Estimates, from a fitted model

ML-estimated Debye characteristic temperature [kelvin]:
PRuGe = 459
Zn2InCuO4 = 380
Nb2PRh6 = 338
Fe0.58Co0.42 = 472
Ta0.81W0.19 = 275
monoclinic Li6S7Sn2 (C2/c) = 310
Ce3Ir4N13 = 419
RuNiSb2 = 293
Fm-3m Cu0.69Pd0.31 = 308
Mg0.96N0.04 = 413
MnTaZr = 295
P0.87Ta0.13 = 369
Zr0.8Ti0.2 = 267
HfRhSb = 297
Fe2Sn3 = 295
LaHgAsSe = 202
YBe13 = 1009
tetragonal Sr2Mn2CuP2O2 (I4/mmm) = 311
ScAsPt = 288
HoPtSb = 262
LaIn2Ru2 = 216
Al2Ni = 491
TaMoPdCl = 223
Sn3Ru = 251